ML estimates for materials that may not exist (not calculations)

| Crystal | Symmetry | Functional | Result |
|---|---|---|---|
| FeS8Ta4 | P63/mmc | ML-DFT-r2SCAN | real part of the dielectric constant at a wavelength of 633 nm 8.8 |
| MgS(100) [Fm-3m] on top of InSe(0001) [R3m] | - | ML-r2SCAN+rVV10 | shortest interfacial contact distance 3.39 Å |